Formula  Method  Remark  Adhesion energy Wad (capped at twice the metal's surface energy) [J/m²]
Ir(001) bonded to Sr-ended SrVO3(001) (cubic perovskite type)  ML-r2SCAN+rVV10  this method failed a lab check  1.58